Estimates, from a fitted model

For each compound: ML-estimated elastic constant C11 [gigapascals]; ML-estimated Debye θ [K]; ML-estimated highest Γ-point phonon frequency [cm⁻¹]; ML-estimated formation enthalpy [eV atom⁻¹]; ML-estimated incompressibility [GPa]
MnSn3Cl14 = 22.9 154 391 -1.16 11.5
Cr0.85Co0.15 = 321 560 334 0.06 186
NdPt4Sb12 = 155 215 190 -0.51 98
Ce2Cd3Ir6 = 216 199 234 -0.47 163
Mo3Sb5.85Te1.15 = 179 277 269 -0.16 112
YbGaCu = 119 240 206 -0.44 72
O0.79S0.21 = 12.5 194 1494 -0.67 7.2
V0.12Mo0.88 = 444 450 287 -0.07 252
AgFe3 = 151 301 275 0.19 114
Hf0.2Ti0.8 = 157 304 219 -0.02 102
InSb2 = 66 181 153 -0.09 41.0
cubic Ti3Ga7 (No. 229) = 201 417 292 -0.44 108
P3H = 41.3 277 1898 0.03 12.9
BrO2.8F0.2 = 32.8 226 1010 -0.03 18.3
cubic Ru0.2Au0.8 (No. 225) = 206 174 168 0.19 178
Pt3Li7 = 94 292 453 -0.47 65